ML estimates for known or invented materials:

formula; space group; theory; hole mass [m0]
KMnVCl6; P312; ML-r2SCAN+U+rVV10; 7
C8H10SN3O; P-1; ML-r2SCAN+rVV10; 7
CdZn15Al16O16N16; Cm; ML-r2SCAN; 2.3
C7H6NNaO3S2; P212121; ML-r2SCAN+rVV10; 9
CI3; P6_3/m; ML-r2SCAN+rVV10; 1.9
Ba(O2)Br; C2/m; ML-r2SCAN; 3
In8W3SO24; C2/c; ML-r2SCAN; 7
Li3CuP2Se6; P-43m; ML-r2SCAN+rVV10; 1.5
Rb3NbTe3Se; P31m; ML-r2SCAN+rVV10; 1.2
Bi4O4Se3; Amm2; ML-r2SCAN; 0.5
Ba8SrZr6Ru3O27; P-1; ML-r2SCAN; 6
Sr2ZrSi4O12; P2_1/m; ML-r2SCAN; 5
K2LiNpS4; P2/m; ML-r2SCAN+rVV10; 3
S6H5N5; P-1; ML-r2SCAN+rVV10; 4
Rb2Li2NpS4; C2/m; ML-r2SCAN+rVV10; 4
Mn4Ta2O9; Cc; ML-r2SCAN+U; 11